ML estimates for real and hypothetical materials (not calculations).

We ran ML-r2SCAN+rVV10 on Fm-3m YH2(111) on C2221 Y3TaO7(110), fit 2 (remark: this method failed a lab check) and found that its interfacial work of separation is 1.41 J/m2.